Ni$_5$AlP (P4/mmm, No. 123); ML-r2SCAN; ε″ (interband, 0.75 eV) 48.1
CaMnPuO$_5$ (P$\bar{1}$, No. 2); ML-r²SCAN+U shifted to the HSE06 gap; birefringence at 589 nm 0.49